compound  space group  functional  double refraction for 589 nm light
CaSc2VO6  P1  ML-r2SCAN+U shifted to the HSE06 gap  0.103
K5UNb2O10  C2/c  ML-r2SCAN shifted to the HSE06 gap  0.078
C6H7FY2S  Pnma  ML-r2SCAN+rVV10 shifted to the HSE06 gap  0.209
C9H12Br2O3  P-1  ML-r2SCAN+rVV10 shifted to the HSE06 gap  0.146
Ba3MgNb2N6  P-3m1  ML-r2SCAN shifted to the HSE06 gap  0.194
ordered CdI1.5Cl0.5  Pmm2  ML-r2SCAN+rVV10 shifted to the HSE06 gap  0.067
MgIn2SnO6  R3  ML-r2SCAN+U shifted to the HSE06 gap  0.039
ScIn2CrS6  R3  ML-r2SCAN shifted to the HSE06 gap  0.041
K5Bi2As3P4S20  P-1  ML-r2SCAN+rVV10 shifted to the HSE06 gap  0.187
AuAlWO6  Pbcm  ML-r2SCAN shifted to the HSE06 gap  0.42
C12H17IO3  P21  ML-r2SCAN+rVV10 shifted to the HSE06 gap  0.122
C10H12F8  P21/c  ML-r2SCAN+rVV10 shifted to the HSE06 gap  0.0233
BaV2Zn14H7O33  Pmc21  ML-r2SCAN+U shifted to the HSE06 gap  0.041
BaIrO4  C2/c  ML-r2SCAN shifted to the HSE06 gap  1.00
NaZnDyO3  P-1  ML-r2SCAN shifted to the HSE06 gap  0.055
NiP2O6  C2/c  ML-r2SCAN+U shifted to the HSE06 gap  0.030
C8H14IO7V  P-1  ML-r2SCAN+rVV10 shifted to the HSE06 gap  0.235
B7H7ClO3S  P-1  ML-r2SCAN+rVV10 shifted to the HSE06 gap  0.131
KMg4As3  R-3m  ML-r2SCAN shifted to the HSE06 gap  0.164
Rb4BaTi5Pd3O16  P21  ML-r2SCAN shifted to the HSE06 gap  0.139
CoSb2O4Cl  C2  ML-r2SCAN shifted to the HSE06 gap  0.140
RaCu2Se2  Fddd  ML-r2SCAN shifted to the HSE06 gap  0.36
H22C30SeN2O  Cmc21  ML-r2SCAN+rVV10 shifted to the HSE06 gap  0.43
AlZn3P2F15  Cm  ML-r2SCAN shifted to the HSE06 gap  0.034